At the ML-r2SCAN with HSE06 band edges level, the V(Se) defect in Ga4HgP4Se (R3m, No. 160) (in the growth that favours it most) (remark: further charges may be stable) shows a formation energy with Fermi level in mid gap of 0.50 eV.